Neural-network predictions for materials that may not exist (not simulated directly)

formula	space group	case	functional	remark	result
In0.6875Ga0.3125As0.8125P0.1875/AlP heterojunction on InP(001)	-	-	ML-HSE06 with spin–orbit coupling	this method failed a lab check	conduction band offset (second layer relative to the first layer) 0.28 eV
TiC(100)/YNiBi(110)	-	-	ML-r2SCAN+rVV10	this method failed a lab check	work of separation (WoS) 1.72 J/m²
(100) CaAu2(SO4)4 surface	No. 12	from the bulk band edges	ML-r2SCAN	-	ionisation energy 8.85 eV
InP/In0.75Ga0.25As0.0625P0.9375 heterojunction on In0.375Al0.625As(001)	-	-	ML-HSE06 with spin–orbit coupling	this method failed a lab check	valence band offset (first layer relative to the second layer) -0.03 eV
glassy Te-Sb-S-Ge (29 at.% Sb, 14 at.% S and 5 at.% Ge, balance Te)	-	-	an ML model of a learned potential	-	density 5.54 g/cm³
SrMgTi2O6	P1	-	ML-r2SCAN	-	formation energy -3.28 eV/atom
ScCoB4	No. 55	-	ML-r2SCAN	-	bulk modulus 231 GPa
HfCoPdZn	No. 216	-	ML-r2SCAN	-	predicted band-gap energy 0.00 eV
ZrGa14Ag7TeSe29	No. 82	-	ML-r2SCAN+rVV10, from the Fermi surface	-	average Drude plasma frequency 0.83 eV
FrInH4	No. 2	-	ML-r2SCAN	-	m_e* 0.61 m_0
R-3c Al2O3(01-12) on Cmcm CrB(111), fit 4	-	-	ML-r2SCAN+rVV10	this method failed a lab check	work of separation (WoS) 1.65 J/m²
La4Bi3	I-43d	(111) surface	ML-r2SCAN	-	γ_surf 0.84 J/m²